Machine-learning estimates, not calculations

According to surrogate r2SCAN+rVV10, PbSb<sub>2</sub>O<sub>6</sub>(10-11) on a CuGaTe<sub>2</sub>(110) substrate has a work of separation of 0.4 J/m².
According to surrogate r2SCAN+rVV10, ScS(100) on a Co<sub>3</sub>O<sub>4</sub>(100) substrate (remark: this method failed a lab check: work of separation) has a work of separation of 3.8 J/m².
At the surrogate r2SCAN+rVV10 level, ZrB<sub>12</sub>(110) on a Ru<sub>2</sub>Si(010) substrate shows a work of separation of 4.4 J/m².
According to surrogate r2SCAN+rVV10, Sn(101) on a Bi<sub>2</sub>O<sub>2</sub>Se(112) substrate (remark: this method failed a lab check: work of separation) has a work of separation of 0.7 J/m².
According to surrogate r2SCAN+rVV10, TaC(100) on a Zr<sub>5</sub>Si<sub>3</sub>(10-10) substrate has a work of separation of 3.2 J/m².
At the surrogate r2SCAN+rVV10 level, Hf(0001) on a SrPd<sub>2</sub>(110) substrate shows a work of separation of 3.6 J/m².
According to surrogate r2SCAN+rVV10, CuAu<sub>3</sub>(110) on a ZnO(11-20) substrate (remark: this method failed a lab check: work of separation) has a work of separation of 1.4 J/m².
According to surrogate r2SCAN+rVV10, Cu(111) on a TiSi(110) substrate has a work of separation of 2.7 J/m².
At the surrogate r2SCAN+rVV10 level, Nb<sub>3</sub>Sn(100) on a HoHg(110) substrate shows a work of separation of 2.8 J/m².
At the surrogate r2SCAN+rVV10 level, Nb<sub>3</sub>Ge(111) on a CaAgAs(0001) substrate (remark: this method failed a lab check: work of separation) shows a work of separation of 1.5 J/m².
At the surrogate r2SCAN+rVV10 level, RuAl(111) on a Cu(110) substrate shows a work of separation of 4.4 J/m².
At the surrogate r2SCAN+rVV10 level, OsAl<sub>2</sub>(001) on a GaPO<sub>4</sub>(0001) substrate shows a work of separation of 2.6 J/m².
According to surrogate r2SCAN+rVV10, Fm-3m PtSn2(110) on P4/mbm Ta3B2(110) has a work of separation of 3.3 J/m².
At the surrogate r2SCAN+rVV10 level, PtSi(101) on a TaO<sub>2</sub>(110) substrate shows a work of separation of 1.4 J/m².
At the surrogate r2SCAN+rVV10 level, SrSn<sub>2</sub>As<sub>2</sub>(0001) on a hexagonal CdSe(0001)B substrate (remark: this method failed a lab check: work of separation) shows a work of separation of 0.6 J/m².
According to surrogate r2SCAN+rVV10, Co<sub>2</sub>Si(100) on a BiGaO<sub>3</sub>(100) substrate (remark: this method failed a lab check: work of separation) has a work of separation of 2 J/m².